# Neural-network predictions for real and hypothetical materials (not first-principles results)

film of Al(001) on SnO2-terminated cubic perovskite-structured BaSnO3(001); ML-r²SCAN+rVV10 (remark: this method failed a lab check); W_sep: 2.07 J m-2
Tm5Sc8V12Ge6As4 (space group P-3); ML-r2SCAN; formation energy from the elements: -0.74 eV atom⁻¹
YCu5(10-10) (P6/mmm) on top of PbClF(001) (P4/nmm); ML-r²SCAN+rVV10 with HSE06 band edges (remark: this method failed a lab check); Schottky barrier Φ_n: 0.63 eV
La15Al6Ni2Pd (space group P1); ML-r2SCAN; bulk modulus B: 40.3 GPa
Zr on a-Al2O3; ML-r2SCAN (remark: a learned potential made the glass); unrelaxed W_sep: 3.53 J m-2
Pd3V (space group P6_3/mmc), (10-10) facet; an ML model of the study of adsorption in HSE06+D4 (starting from r²SCAN's structures); energy change on oxygen adsorption using the HSE06 hybrid functional with Grimme's D4 dispersion: -0.98 eV
KF(100) (Fm-3m)/TiSe2(0001) (P-3m1) stack; ML-r²SCAN+rVV10 with HSE06 band edges; ΔE_v (KF relative to TiSe2): -2.29 eV
Pa3Rh3V2O16 (space group P1); ML-r²SCAN+U; electron band mass: 7.2 m_0